Estimated by a model fitted to DFT

Compound & Theory & Remark & Work of separation (WoS) [J/m2] \\
\hline
PdHg(101) deposited on BaNb$_{7}$O$_{9}$(001) & surrogate r²SCAN+rVV10 & - & 1.07 \\
XeIF$_{7}$(001) deposited on BP(100) & surrogate r²SCAN+rVV10 & - & 1.4 \\
R-3m TlErS2(0001) on Fd-3m Si(111) & surrogate r²SCAN+rVV10 & - & 0.73 \\
Fm-3m CaS(100) on I41/amd BaCu2O2(001) & surrogate r²SCAN+rVV10 & - & 1.48 \\
Ag$_{2}$BaS$_{2}$(0001) deposited on Bi$_{2}$Te$_{2}$Se(0001) & surrogate r²SCAN+rVV10 & - & 0.57 \\
ZnSe(100) deposited on CdF$_{2}$(110) & surrogate r²SCAN+rVV10 & - & 0.96 \\
P-31m Ta2N(11-2-1) on Fd-3m YPt2(111) & surrogate r²SCAN+rVV10 & - & 3.94 \\
YMg(110) deposited on rhombohedral Ga$_{2}$O$_{3}$(01-12) & surrogate r²SCAN+rVV10 & this method failed a lab check: work of separation & 2.67 \\
Pnma Cr3C(010) on P63/mmc BN(0001) & surrogate r²SCAN+rVV10 & this method failed a lab check: work of separation & 1.75 \\
P6422 TaSi2(0001) on P63/mmc Ru(0001) & surrogate r²SCAN+rVV10 & - & 5.6 \\
ScPt(110) deposited on BaS(100) & surrogate r²SCAN+rVV10 & this method failed a lab check: work of separation & 0.81 \\
Pmmn TaNi3(100) on Pm-3m HoHg(111) & surrogate r²SCAN+rVV10 & - & 3.19 \\
Ti$_{3}$O(10-11) deposited on CoGa(110) & surrogate r²SCAN+rVV10 & - & 3.64 \\
LaCd(100) deposited on PrHg(111) & surrogate r²SCAN+rVV10 & - & 1.87 \\
CaHCl(001) deposited on cubic ZnS(100) & surrogate r²SCAN+rVV10 & - & 0.47 \\
ScNi$_{2}$(111) deposited on NbPd$_{3}$(112) & surrogate r²SCAN+rVV10 & - & 4.22 \\
Fm-3m Pt(100) on R-3m YOF(0001) & surrogate r²SCAN+rVV10 & this method failed a lab check: work of separation & 0.46 \\
Ti$_{2}$AlN(10-10) deposited on MoC(10-10) & surrogate r²SCAN+rVV10 & - & 3.06 \\
Bi$_{2}$Ir$_{2}$O$_{7}$(100) deposited on ZrSiS(001) & surrogate r²SCAN+rVV10 & - & 0.87 \\
MoSi$_{2}$(101) deposited on MgTe(10-10) & surrogate r²SCAN+rVV10 & this method failed a lab check: work of separation & 0.81 \\
Zn(0001) deposited on Gd$_{2}$Ti$_{2}$O$_{7}$(100) & surrogate r²SCAN+rVV10 & this method failed a lab check: work of separation & 0.56 \\
TaP(001) deposited on AlP(100) & surrogate r²SCAN+rVV10 & this method failed a lab check: work of separation & 3.15 \\
LaPt$_{2}$(100) deposited on LaTaO$_{4}$(001) & surrogate r²SCAN+rVV10 & this method failed a lab check: work of separation & 1.93 \\
PtSn$_{2}$(110) deposited on Ta$_{2}$Ni(211) & surrogate r²SCAN+rVV10 & - & 2.97 \\
Pnma PtSi(101) on P63mc CdBr2(0001) [4H polytype] & surrogate r²SCAN+rVV10 & this method failed a lab check: work of separation & 0.32 \\
HfC(100) deposited on Mo$_{3}$B$_{2}$(110) & surrogate r²SCAN+rVV10 & - & 4.32 \\
W$_{5}$Si$_{3}$(110) deposited on ZrPtGe(001) & surrogate r²SCAN+rVV10 & - & 4.01 \\
Zn$_{2}$PN$_{3}$(100) deposited on K$_{2}$Pt(110) & surrogate r²SCAN+rVV10 & - & 0.99 \\
Pm-3m Sr3BiN(110) on Fd-3m MgSc2S4(110) & surrogate r²SCAN+rVV10 & - & 1.55 \\
ZrTe$_{2}$(0001) deposited on ZrH$_{2}$(101) & surrogate r²SCAN+rVV10 & - & 0.8 \\
TiAl$_{3}$(001) deposited on MgAg(100) & surrogate r²SCAN+rVV10 & - & 2.31 \\
Fm-3m NiSi2(110) on R-3m As(0001) & surrogate r²SCAN+rVV10 & - & 0.54 \\